Machine-learning estimates

With ML-DFT (r2SCAN), we obtain for ScHfNi4Al2 (P4/mmm, no. 123) a bulk modulus of 157 GPa.